Output of a DFT surrogate for real and hypothetical materials (not simulated directly).

Crystal, Method, Valence band offset of the film with respect to the substrate [eV]
P42/nmc HgI2(001) on I-42d CuGaSe2(110), ML-r2SCAN+rVV10 with HSE06 band edges, -0.78